Machine-learning estimates, not calculations

## tetragonal MoO2(101)/NiAs-type RhTe(10-10)
estimated r2SCAN+rVV10 results
work of separation: 0.87 J/m²

## cubic ZrRu(110)/hexagonal MgB2(10-10)
estimated r2SCAN+rVV10 results
work of separation: 4.57 J/m²

## orthorhombic Y3Ge4(001)/orthorhombic InGaN2(010) [wurtzite (10-10)]
estimated r2SCAN+rVV10 results
remark: this method failed a lab check: work of separation
work of separation: 2.76 J/m²

## zircon-structured ZrSiO4(101)–Na(110) interface
estimated r2SCAN+rVV10 results
remark: this method failed a lab check: a work of adhesion's change between two substrates
work of separation: 1.04 J/m²

## tetragonal ZnF2(110)/tetragonal Ba2ZnN2(101)
estimated r2SCAN+rVV10 results
work of separation: 0.7 J/m²

## Pnma SrY2O4(001) on Pm-3m KMgF3(110)
estimated r2SCAN+rVV10 results
work of separation: 1.15 J/m²

## Cmcm ZrSi2(021) on P4/mmm CuAu(001)
estimated r2SCAN+rVV10 results
work of separation: 3.18 J/m²

## tetragonal WSi2(101)/hexagonal CaAgP(10-10)
estimated r2SCAN+rVV10 results
remark: this method failed a lab check: work of separation
work of separation: 1.96 J/m²